Values estimated by a neural network for known or invented materials (not calculations).

With ML-r2SCAN, we obtain for ScPdZnAl in F-43m a reflectance (633 nm) of 61.3 %.

With ML-r2SCAN, we obtain for LaScSn6 in P4/mmm a reflectance (633 nm) of 72.3 %.

With ML-r2SCAN+rVV10, we obtain for La3Bi5Te2Pt5 in R3 a reflectance (633 nm) of 50.2 %.

Calculations on Mg4Pd2Cu in R-3m with ML-r2SCAN yield a reflectance (633 nm) of 82.3 %.